Estimates, from a fitted model

# ML-estimated hardness [GPa]; ML-estimated Debye temperature [K]
ZrVCoNbHf 6.2 260
pyrochlore Pb2Eu2O7 8.5 350
I4/mcm Cr5Ni2Al 5.9 500
Ti0.87V0.13C 31.7 910
TaHf4O5 14.3 400
CuFeVGe 5.3 320
tetragonal Cr2DySi2 (I4/mmm, tetragonal) 6.1 430
Ti0.9135V0.1015S2 1.81 330